Estimates from a network trained on simulations (not calculations)

monoclinic CsAgScCl6 (Cc, No. 9) was studied in ML-r²SCAN+rVV10, where its CBM effective mass equals 10 m0.
rhombohedral Mg7Zr3ScVS16 (R3m, No. 160) was studied in ML-DFT-r2SCAN, where its CBM effective mass equals 1.9 m0.
Within ML-DFT-r2SCAN, trigonal AgAlP2S6 (P-31c, No. 163) is found to have a CBM effective mass of 0.4 m0.
Within ML-DFT-r2SCAN, tetragonal BaPr2ZnO5 (I4/mcm, No. 140) is found to have a CBM effective mass of 0.8 m0.
Within ML-r²SCAN+rVV10, monoclinic SrAg2GeSe2O2 (C2, No. 5) is found to have a CBM effective mass of 0.25 m0.
Within ML-r²SCAN+rVV10, triclinic C5H9CuNO5 (P-1, No. 2) is found to have a CBM effective mass of 26 m0.
La2AuNaSe5 (C2/c) was studied in ML-r²SCAN+rVV10, where its CBM effective mass equals 0.7 m0.
trigonal PaTaVO6 (P-31c, No. 163) was studied in ML-r²SCAN+U, where its CBM effective mass equals 12 m0.
Within ML-DFT-r2SCAN, monoclinic K2MgPt2O6 (C2/m, No. 12) is found to have a CBM effective mass of 2.1 m0.
Within ML-r²SCAN+rVV10, monoclinic BaCaSiS4 (P2_1/m, No. 11) is found to have a CBM effective mass of 0.8 m0.
rhombohedral LiAcHfCdN3F (R3, No. 146) was studied in ML-DFT-r2SCAN, where its CBM effective mass equals 0.4 m0.
triclinic SrSb2O6 (P-1, No. 2) was studied in ML-DFT-r2SCAN, where its CBM effective mass equals 0.4 m0.
Within ML-r²SCAN+rVV10, C3H9AgF3P (P21/m) is found to have a CBM effective mass of 1.0 m0.
C9H27Si3Ge (R32) was studied in ML-r²SCAN+rVV10, where its CBM effective mass equals 1.1 m0.
Within ML-r²SCAN+rVV10, trigonal ScSiS3 (P-31m, No. 162) is found to have a CBM effective mass of 0.9 m0.
monoclinic Sc(CN2)F (P2_1/m, No. 11) was studied in ML-DFT-r2SCAN, where its CBM effective mass equals 1.4 m0.
hexagonal SrIn2P2 (P6_3/mmc, No. 194) (carriers: electrons) was studied in ML-HSE06 with spin-orbit coupling where it matters, over all directions, where its CBM effective mass equals 0.15 m0.
Within ML-r²SCAN+rVV10, monoclinic K3PuBr6 (P2_1/c, No. 14) is found to have a CBM effective mass of 44 m0.
Within ML-r²SCAN+rVV10, monoclinic C8H8Br2N2O3 (Cc, No. 9) is found to have a CBM effective mass of 7 m0.
tetragonal CaGeIrO6 (P-42m, No. 111) was studied in ML-DFT-r2SCAN, where its CBM effective mass equals 2.0 m0.
Within ML-DFT-r2SCAN, monoclinic GaGeAs2 (Cm, No. 8) is found to have a CBM effective mass of 0.18 m0.
Within ML-r²SCAN+rVV10, trigonal C8H2I3NO4Sn (P3_1, No. 144) is found to have a CBM effective mass of 3 m0.
tetragonal ThGeO4 (I4_1/amd, No. 141) was studied in ML-r²SCAN+rVV10, where its CBM effective mass equals 0.5 m0.
K2ZrFe2Cl11 (P-1) was studied in ML-r²SCAN+U+rVV10, where its CBM effective mass equals 24 m0.